Rough figures, taken from calculations and perturbed at random

{"compound": "monoclinic gallia", "system": "H_{i}–O_{i} center", "method": "approximate hybrid DFT (HSE06)", "remark": "the host may rearrange around H_i–O_i(0)", "association energy (neutral pair from neutral constituents, positive = bound) [eV]": 1.71}
{"compound": "alpha-Al2O3", "space_group": "R-3c", "system": "Ca on Al's site next to Cl on O's site", "method": "approximate hybrid DFT (HSE06)", "association energy ((Ca_{Al}-Cl_{O})^{+2} formed from Ca_{Al}^{+1} + Cl_{O}^{+1}, positive = bound) [eV]": 0.7}
{"compound": "o-hafnium dioxide", "space_group": "Pca2_1, orthorhombic", "system": "Zr_{Hf}–O_{i} center", "method": "approximate hybrid DFT (HSE06)", "association energy ((Zr_{Hf}-O_{i})^{0} formed from Zr_{Hf}^{0} + O_{i}^{0}, positive = bound) [eV]": 0.1}
{"compound": "monoclinic ZrO2", "space_group": "P21/c", "system": "C on O's site next to Y on Zr's site", "method": "approximate hybrid DFT (HSE06)", "association energy ((C_{O}-Y_{Zr})^{-3} formed from C_{O}^{-2} + Y_{Zr}^{-1}, positive = bound) [eV]": -1.04}